Surrogate-model predictions for possibly hypothetical materials

* β-Al0.25In0.25Ga1.5O3/β-(Al0.375Ga0.625)2O3 heterojunction, strained to β-Al0.75Ga1.25O3 (−201): an ML model of a dielectric-dependent hybrid with spin–orbit coupling (remark: this method failed a lab check) electron barrier from the first layer into the second 0.54 eV
* lead zirconate/Ba0.5Pb0.5SnO3 heterojunction, strained to La0.5Bi0.5LuO3 (001): an ML model of a dielectric-dependent hybrid with spin–orbit coupling (remark: this method failed a lab check) electron barrier from the first layer into the second -1.31 eV
* lanthanum gallate/lanthanum scandate heterojunction, strained to PbSn0.75Ti0.25O3 (001): an ML model of a dielectric-dependent hybrid with spin–orbit coupling (remark: this method failed a lab check) electron barrier from the first layer into the second 0.73 eV
* β-Al0.5In0.5GaO3/β-Al0.75In0.25GaO3 on β-Al1.25Ga0.75O3(010): an ML model of a dielectric-dependent hybrid with spin–orbit coupling (remark: this method failed a lab check) electron barrier from the first layer into the second 0.73 eV
* potassium niobate/SrSn0.5Ti0.5O3 heterojunction, strained to LaAl0.75In0.25O3 (001): an ML model of a dielectric-dependent hybrid with spin–orbit coupling (remark: this method failed a lab check) electron barrier from the first layer into the second 2.12 eV
* SrTiO3/Ca0.5Pb0.5Sn0.25Ti0.75O3 on SrTiO3(001): an ML model of a dielectric-dependent hybrid with spin–orbit coupling (remark: this method failed a lab check) electron barrier from the first layer into the second 0.04 eV
* strontium stannate/calcium zirconate heterojunction, strained to LaInO3 (001): an ML model of a dielectric-dependent hybrid with spin–orbit coupling (remark: this method failed a lab check) electron barrier from the first layer into the second 2.18 eV
* Ba0.5Pb0.5Zr0.5Ge0.5O3/strontium stannate heterojunction, strained to KNbO3 (001): an ML model of a dielectric-dependent hybrid with spin–orbit coupling (remark: this method failed a lab check) electron barrier from the first layer into the second -1.02 eV
* β-Al0.75In0.5Ga0.75O3/β-(Al0.625Ga0.375)2O3 heterojunction, strained to β-AlGaO3 (010): an ML model of a dielectric-dependent hybrid with spin–orbit coupling (remark: this method failed a lab check) electron barrier from the first layer into the second 1.53 eV
* La0.5Y0.5ScO3/Ba0.5Ca0.5SnO3 heterojunction, strained to LaScS3 (001): an ML model of a dielectric-dependent hybrid with spin–orbit coupling (remark: this method failed a lab check) electron barrier from the first layer into the second -2.86 eV
* LaGaO3/K0.5Ag0.5Ta0.25Nb0.75O3 on SrSnO3(001): an ML model of a dielectric-dependent hybrid with spin–orbit coupling (remark: this method failed a lab check) electron barrier from the first layer into the second -2.26 eV
* bismuth scandate/strontium stannate heterojunction, strained to KTaO3 (001): an ML model of a dielectric-dependent hybrid with spin–orbit coupling (remark: this method failed a lab check) electron barrier from the first layer into the second -0.51 eV
* β-In0.25Ga1.75O3/β-Al1.25Ga0.75O3 on β-Al1.5In0.5O3(−201): an ML model of a dielectric-dependent hybrid with spin–orbit coupling (remark: this method failed a lab check) electron barrier from the first layer into the second 1.05 eV
* LaGa0.75Sc0.25O3/LaAl0.5Sc0.5O3 heterojunction, strained to KNbO3 (001): an ML model of a dielectric-dependent hybrid with spin–orbit coupling (remark: this method failed a lab check) electron barrier from the first layer into the second -0.06 eV
* barium titanium sulfide/Ba0.5Pb0.5Zr0.75Hf0.25O3 heterojunction, strained to NdScO3 (001): an ML model of a dielectric-dependent hybrid with spin–orbit coupling (remark: this method failed a lab check) electron barrier from the first layer into the second 1.43 eV
* SrHf0.75Ti0.25O3/PbSnO3 on Ba0.5Sr0.5Zr0.75Sn0.25O3(001): an ML model of a dielectric-dependent hybrid with spin–orbit coupling (remark: this method failed a lab check) electron barrier from the first layer into the second -0.98 eV